an ML model of the study of a defect (r2SCAN+rVV10, against HSE06's band edges) predicts that interstitial H in BiSbTe3 in P2/m (remark: further charges may be stable) has an energy of formation of the defect with the Fermi energy at the gap centre, in the growth limit that favours it of 1.64 eV.
ML-r²SCAN gives the rubidium thallium calcium fluoride RbTlCaF$_{4}$ in I4mm, no. 107 an average electron effective mass of 0.77 m_e.